Surrogate-model predictions

Crystal  Space group  System  Theory  Remark  Result
ZrSiO4  I41/amd  nearest-neighbour pair of Co at an interstitial site and La on the Zr sublattice  estimated HSE06  -  binding energy evaluated at the valence band's top 0.85 eV
zinc-blende AlAs  -  vacancy-assisted C on As sites (with V_As) carrying total charge 0  surrogate HSE06  -  diffusion barrier 2.61 eV
crystalline InGaZnO4, with Ga and Zn ordered in rows  -  Si on the O sublattice and a single Ag atom replacing In side by side  estimated HSE06  shallow levels aren't counted  +5/+4 thermodynamic level (from VBM) 0.25 eV
MgO  Fm-3m  one C atom in place of a host O atom directly beside a single Sc atom replacing Mg  surrogate HSE06  shallow levels aren't counted  thermodynamic +1/0 level above the valence band 2.64 eV
germanium  -  Co substituting Ge and migrating via a Ge vacancy in the 0 charge state  ML-HSE06  -  migration energy 0.83 eV
2H-MoS2  P63/mmc  F-on-S substitution and the Nb_Mo substitutional defect on neighbouring sites  ML-HSE06  shallow levels aren't counted  position of the 0/-1 level above the VBM 1.08 eV
ZnS  F-43m  vacancy-mediated Hf_Zn (V_Zn partner) [-2], zinc-blende  ML-predicted r2SCAN  -  migration barrier 1.62 eV
Al2O3  -  substitutional Cu on the Al sublattice diffusing with a Al vacancy [-4], corundum  estimated r2SCAN  -  migration barrier 2.31 eV